{"compound": "AlAs0.1875Sb0.8125/Al0.1875Ga0.8125Sb on InP0.75Sb0.25(001)", "method": "ML-HSE06+SOC", "remark": "this method failed a lab check", "electron barrier from the first layer into the second [eV]": -0.12}
{"compound": "Al0.3125Ga0.6875As/AlP heterojunction, strained to GaAs (001)", "method": "ML-HSE06+SOC", "remark": "this method failed a lab check", "electron barrier from the first layer into the second [eV]": -0.58}
{"compound": "Al0.75Ga0.25N/In0.125Al0.25Ga0.625N on GaN(0001)", "method": "ML-HSE06+SOC", "remark": "this method failed a lab check", "electron barrier from the first layer into the second [eV]": -1.01}
{"compound": "In0.5Ga0.5As0.9375Sb0.0625/Al0.5625Ga0.4375Sb heterojunction, strained to InAs (001)", "method": "ML-HSE06+SOC", "remark": "this method failed a lab check", "electron barrier from the first layer into the second [eV]": 1.24}
{"compound": "AlSb/GaAs heterojunction, strained to InP (001)", "method": "ML-HSE06+SOC", "remark": "this method failed a lab check", "electron barrier from the first layer into the second [eV]": -0.61}
{"compound": "InSb/GaSb heterojunction, strained to InAs (001)", "method": "ML-HSE06+SOC", "remark": "this method failed a lab check", "electron barrier from the first layer into the second [eV]": 0.18}
{"compound": "Al0.5625Ga0.4375As0.5P0.5/In0.25Al0.3125Ga0.4375As0.0625P0.9375 on GaAs(001)", "method": "ML-HSE06+SOC", "remark": "this method failed a lab check", "electron barrier from the first layer into the second [eV]": 0.04}
{"compound": "In0.125Al0.6875Ga0.1875As/ZnSe0.5Te0.5 on InP(110)", "method": "ML-HSE06+SOC", "remark": "this method failed a lab check", "electron barrier from the first layer into the second [eV]": 0.11}
{"compound": "In0.9375Al0.0625As0.9375Sb0.0625/In0.3125Ga0.6875Sb heterojunction, strained to GaSb (001)", "method": "ML-HSE06+SOC", "remark": "this method failed a lab check", "electron barrier from the first layer into the second [eV]": 0.71}
{"compound": "In0.125Ga0.875As/ZnSe on GaAs(001)", "method": "ML-HSE06+SOC", "remark": "this method failed a lab check", "electron barrier from the first layer into the second [eV]": 0.26}
{"compound": "In0.375Ga0.625As/Al0.4375Ga0.5625As heterojunction, strained to In0.125Ga0.875As (110)", "method": "ML-HSE06+SOC", "remark": "this method failed a lab check", "electron barrier from the first layer into the second [eV]": 0.60}
{"compound": "Zn0.75Cd0.25S0.0625Te0.9375/Zn0.875Mg0.125Te on InP(001)", "method": "ML-HSE06+SOC", "remark": "this method failed a lab check", "electron barrier from the first layer into the second [eV]": 0.29}
{"compound": "In0.25Al0.75N/In0.1875Al0.8125N heterojunction, strained to GaN (0001)", "method": "ML-HSE06+SOC", "remark": "this method failed a lab check", "electron barrier from the first layer into the second [eV]": 0.26}
{"compound": "AlAs0.875Sb0.125/AlAs0.6875Sb0.3125 heterojunction, strained to InP (001)", "method": "ML-HSE06+SOC", "remark": "this method failed a lab check", "electron barrier from the first layer into the second [eV]": 0.14}
{"compound": "In0.25Ga0.75As0.125P0.875/AlAs0.125P0.875 heterojunction, strained to InP (001)", "method": "ML-HSE06+SOC", "remark": "this method failed a lab check", "electron barrier from the first layer into the second [eV]": -0.20}
{"compound": "CdSe/In0.5Al0.5Sb heterojunction, strained to InP0.5Sb0.5 (110)", "method": "ML-HSE06+SOC", "remark": "this method failed a lab check", "electron barrier from the first layer into the second [eV]": 1.10}
{"compound": "AlAs0.875P0.125/Zn0.6875Cd0.3125S heterojunction, strained to GaAs (001)", "method": "ML-HSE06+SOC", "remark": "this method failed a lab check", "electron barrier from the first layer into the second [eV]": -0.31}
{"compound": "In0.25Al0.75N/Mg0.375Zn0.625O heterojunction, strained to GaN (10−10)", "method": "ML-HSE06+SOC", "remark": "this method failed a lab check", "electron barrier from the first layer into the second [eV]": 0.06}
{"compound": "Zn0.625Cd0.375Se/MgS heterojunction, strained to InP (110)", "method": "ML-HSE06+SOC", "remark": "this method failed a lab check", "electron barrier from the first layer into the second [eV]": 0.96}
{"compound": "In0.5Ga0.5As/In0.875Al0.125As0.1875P0.8125 heterojunction, strained to Hg0.25Cd0.75S (001)", "method": "ML-HSE06+SOC", "remark": "this method failed a lab check", "electron barrier from the first layer into the second [eV]": 0.35}
{"compound": "AlP/In0.25Ga0.75P heterojunction, strained to InP (001)", "method": "ML-HSE06+SOC", "remark": "this method failed a lab check", "electron barrier from the first layer into the second [eV]": 0.27}
{"compound": "AlP/Ge heterojunction, strained to Zn0.6875Cd0.3125Se (110)", "method": "ML-HSE06+SOC", "remark": "this method failed a lab check", "electron barrier from the first layer into the second [eV]": -0.01}
{"compound": "In0.25Ga0.75As/Al0.875Ga0.125As heterojunction, strained to GaSb (001)", "method": "ML-HSE06+SOC", "remark": "this method failed a lab check", "electron barrier from the first layer into the second [eV]": 0.69}
{"compound": "CdS0.6875Se0.0625Te0.25/Al0.5625Ga0.4375As0.25Sb0.75 heterojunction, strained to InAs (001)", "method": "ML-HSE06+SOC", "remark": "this method failed a lab check", "electron barrier from the first layer into the second [eV]": 0.94}
{"compound": "In0.0625Ga0.9375Sb/AlAs heterojunction, strained to InAs (001)", "method": "ML-HSE06+SOC", "remark": "this method failed a lab check", "electron barrier from the first layer into the second [eV]": -0.13}
{"compound": "GaSb/GaAs0.5Sb0.5 heterojunction, strained to InP (001)", "method": "ML-HSE06+SOC", "remark": "this method failed a lab check", "electron barrier from the first layer into the second [eV]": -0.39}
{"compound": "In0.125Al0.0625Ga0.8125As/Al0.125Ga0.875As0.5625Sb0.4375 on GaAs(110)", "method": "ML-HSE06+SOC", "remark": "this method failed a lab check", "electron barrier from the first layer into the second [eV]": 0.18}
{"compound": "In0.625Ga0.375As/AlAs0.625Sb0.375 heterojunction, strained to GaSb (001)", "method": "ML-HSE06+SOC", "remark": "this method failed a lab check", "electron barrier from the first layer into the second [eV]": 0.95}
{"compound": "Al0.6875Ga0.3125P0.625Sb0.375/Al0.25Ga0.75As0.625P0.375 heterojunction, strained to GaAs (001)", "method": "ML-HSE06+SOC", "remark": "this method failed a lab check", "electron barrier from the first layer into the second [eV]": 0.18}
{"compound": "Mg0.25Zn0.75O/In0.0625Ga0.9375N on ZnO(0001)", "method": "ML-HSE06+SOC", "remark": "this method failed a lab check", "electron barrier from the first layer into the second [eV]": -0.20}
{"compound": "Hg0.1875Cd0.8125Se/In0.3125Al0.6875Sb heterojunction, strained to AlAs0.25Sb0.75 (001)", "method": "ML-HSE06+SOC", "remark": "this method failed a lab check", "electron barrier from the first layer into the second [eV]": 1.32}
{"compound": "CdTe/Hg0.5Cd0.5S heterojunction, strained to InP (001)", "method": "ML-HSE06+SOC", "remark": "this method failed a lab check", "electron barrier from the first layer into the second [eV]": -1.06}